All results below come from a machine-learned surrogate that estimates what the named method would give; none is a calculation or measurement. Some random noise has been added.

The interfacial work of separation that ML-estimated r²SCAN+rVV10 assigns to the zinc(0001)/ζ-Fe2N-structured ditungsten carbide (101) interface with 3/4 ML of O (remark: this method has passed no lab check, and failed one on pairs that react) is 0.7 J/m2.
The ML-estimated r2SCAN meta-GGA value of the relaxed work of separation (cost per unit area of detaching the film, with the impurity on the more favourable face) for TiAl-terminated antiperovskite-structured Ti₃AlN(111) covered first with 6.9e14 O atoms per square centimetre and then with niobium(110) (remark: not checked against measurements) is about 2.9 J/m2.
With ML-estimated r²SCAN+rVV10, the work of separation for the platinum(111)/A-type sesquioxide-structured lanthanum oxide (0001) stack with 7.5e14 atoms/cm² of B between the layers (remark: this method failed a lab check: a work of adhesion's change between two substrates) is 2.00 J/m2.
For a system consisting of a layer of gold(111) on a substrate of rock salt-structured vanadium carbide (001) with 14.0 atoms/nm² of H sandwiched between them (remark: not checked against measurements), the ML-estimated r2SCAN meta-GGA relaxed work of separation (impurity left on the energetically preferred surface) is 0.1 J/m2.
For a system consisting of tungsten(110) in contact with rutile-structured iridium oxide (100) across an interface containing H impurities at 7.1e14 cm⁻² (remark: not checked against measurements), the ML-estimated r2SCAN meta-GGA relaxed work of separation (impurity left on the energetically preferred surface) is 2.91 J/m2.
ML-estimated r²SCAN+rVV10 predicts the work of separation (relaxed, with the impurity staying on whichever surface gives the lower energy) for copper(111) on molybdenum disilicide-structured tungsten disilicide (001) with Si at an areal density of 8.5 nm^-2 between them (remark: this method has passed no lab check, and failed one on pairs that react) to be 3.2 J/m2.
In the case of copper(111) on B-terminated CuAl2-structured dimolybdenum boride (001) with 9.8e14 H atoms per square centimetre between them (remark: this method has passed no lab check, and failed one on pairs that react), the film-substrate work of separation (including relaxation, with the impurity remaining on the surface where it is more stable) from ML-estimated r²SCAN+rVV10 is about 2.1 J/m2.
If ML-estimated r2SCAN meta-GGA is used for fluorite-structured cobalt disilicide (111) coated with AgMg(110), with H at a coverage of 1/2 ML at the boundary (remark: not checked against measurements), the resulting relaxed work of separation (cost per unit area of detaching the film, with the impurity on the more favourable face) is about 1.2 J/m2.
Checked the ML-estimated r2SCAN meta-GGA relaxed work of separation (cost per unit area of detaching the film, with the impurity on the more favourable face) for rhodium(001) deposited over Cl at 9.2 atoms per nm² on hafnium oxide (1̄11) (baddeleyite type) (remark: not checked against measurements) and got 0.2 J/m2.
Using ML-estimated r2SCAN meta-GGA, we find that the interfacial work of separation for fluorite-structured calcium fluoride (111) coated with osmium(0001), with Cr at a coverage of 1/2 ML at the boundary (remark: not checked against measurements) is 0.8 J/m2.
Method: ML-estimated r2SCAN meta-GGA; property: work of separation; structure: niobium(110)/TiAl-terminated antiperovskite-structured Ti₃AlC(111) with 4.4e14 B atoms per square centimetre between film and substrate (remark: not checked against measurements); value: about 4.4 J/m2.
If ML-estimated r²SCAN+rVV10 is used for bismuth(0001) deposited over 5.4 C atoms per square nanometre on ζ-Fe2N-structured dimolybdenum carbide (111) (remark: this method has passed no lab check, and failed one on pairs that react), the resulting work of separation (relaxed separated slabs minus the joined interface, per unit area, with the impurity on its preferred side) is 1.2 J/m2.
Within ML-estimated r²SCAN+rVV10, the work of separation after relaxation for zirconia(1̄11) (baddeleyite type) coated with palladium(001), with F at 9.0 atoms per nm² at the boundary (remark: this method failed a lab check: a work of adhesion's change between two substrates) comes to 1.7 J/m2.
For the AgMg(110)/wurtzite-structured gallium nitride (101̄0) stack with a sheet density of 6.1e14 Cl atoms per cm² between the layers (remark: this method failed its lab check), the interfacial work of separation (both surfaces relaxed, impurity retained by the one that binds it more strongly) expected from ML-estimated r²SCAN+rVV10 is 0.9 J/m2.
If you need the relaxed work of separation for zircon-structured scandium phosphate (100) covered first with 11.8 F atoms per square nanometre and then with cobalt(0001) (remark: not checked against measurements), ML-estimated r2SCAN meta-GGA gives 0.0 J/m2.
